AgCdGaSe3 (Cm, No. 8), Ga antisite on the Cd site (GaCd)
functional: ML-DD-RSH-CAM
remark: further charges may be stable
transition level ε(+1/0) measured from the VBM: 1.23 eV

Zr3Bi2Se3S2O13 (P1)
functional: ML-r2SCAN
estimated energy band gap: 2.27 eV

Ti3O4F2 (C2/m)
functional: ML-r²SCAN+U
effective mass (holes): 4.5 mₑ

Ta5Ga4Co3Ge2 (Pm, No. 6)
functional: ML-r2SCAN
heat of formation: -0.28 eV/atom

amorphous In57Sn28Ga15 oxide
functional: ML-r2SCAN
remark: a learned potential made the glass
static relative permittivity: 15.2

monolayer GaSe/Ni(110)
functional: ML-r²SCAN+rVV10
unrelaxed interfacial cleavage energy: 1.13 J/m2

Cs2SrAs2Se9 (P21)
functional: ML-HSE06
estimated energy band gap: 1.87 eV

LiPMo2O8 (P-1, No. 2)
functional: ML-r²SCAN+U
average electron effective mass: 6.4 mₑ

film of B1 MgO(100) on orthorhombic ScAlN2(010) [wurtzite (10-10)]
functional: ML-r²SCAN+rVV10 with HSE06 band edges
VBO (MgO − ScAlN2): -2.09 eV

Mg3(BO3)(OH)2F (P2_1/m, No. 11)
functional: ML-r²SCAN and r²SCAN+rVV10
static relative permittivity: 6.39

amorphous Ga0.18Ge0.08Te0.61Se0.13
functional: ML-r²SCAN+D3
remark: a learned potential made the glass
formation energy: -0.13 eV/atom

amorphous silicon strontium lanthanum oxynitride (Sr/(Si+Sr+La) = 0.31, La/(Si+Sr+La) = 0.15, N/(N+O) = 0.23)
functional: ML-r2SCAN
remark: a learned potential made the glass
estimated band gap E_g including band-tail states: 3.31 eV

PdPt5Sb (R-3)
functional: ML-r2SCAN
heat of formation: -0.16 eV/atom

Ba21TmSn7HO29(112) surface (P4, No. 75)
functional: ML-r2SCAN
surface formation energy: 0.58 J/m2

SrYAuTe3 (Pnma, No. 62)
functional: ML-r²SCAN+rVV10
average electron effective mass: 0.62 mₑ

HfMoO4 (I4_1/amd, No. 141)
functional: ML-r²SCAN+U
α_V/3 at 300 K: 6.6 ppm/°C